According to ML-r2SCAN, Ca5In4Rh (P4/mmm) has an energy of formation of -0.52 eV per atom. According to ML-r²SCAN+rVV10 with HSE06 band edges, yttrium orthovanadate (110) with a Zr3GeO8 (001) overlayer has a valence offset (film less substrate) of 0.14 eV. At the ML-r2SCAN level, BaCu6Te6S (P2) shows an energy of formation of -0.40 eV per atom. According to ML-r2SCAN, Mg8Zn3Cd4As3 (P3221) has a plasma frequency of 3.45 eV.